# Values estimated by a neural network for real and hypothetical materials (not first-principles results)

## BaScGa2 (space group P4/mmm)
ML-r²SCAN results
E_f: -0.47 eV atom⁻¹

## Nb3GaSi2 (space group Pmm2, No. 25)
ML-r²SCAN results
E_f: -0.57 eV atom⁻¹